Predictions of a model fitted to DFT for possibly hypothetical materials

When Fm-3m HfB12(110) on P-4m2 InGaSb2(100) [zincblende (110)] is calculated with ML-r2SCAN+rVV10 with HSE06 band edges (remark: this method failed a lab check), the barrier height ΦBn is 0.00 eV.

When non-crystalline (GeO2)0.964(Ga2O3)0.036 is calculated with ML-r2SCAN+rVV10 (remark: a learned potential made the glass), the energy of formation from the elements is -1.71 eV/atom.

We ran ML-r2SCAN on the Re3Si/a-HfO2 interface (remark: a learned potential made the glass; this method failed a lab check) and found that its gate electrode EWF is 4.14 eV.

We ran ML-r2SCAN on ZnHgS2 [Pnma] and found that its average linear thermal expansion coefficient at 300 K is 9.6 ppm/°C.

We ran ML-r2SCAN on LaMn3AlP4 [C2/m] and found that its estimated energy gap is 0.05 eV.

We ran ML-r2SCAN+D3 on non-crystalline Ge14Sb10Te45S31 (at.%) (remark: a learned potential made the glass) and found that its estimated bandgap without tail states is 1.24 eV.

We ran an ML model of the study of adsorption in HSE06+D4 (starting from r2SCAN's structures) on Nb3V(100) surface [Fm-3m] and found that its HSE06+D4 adsorption energy of hydrogen is -1.05 eV.

We ran ML-r2SCAN+rVV10 on CdPdHf2O7 [Cmcm] and found that its E_f is -2.46 eV/atom.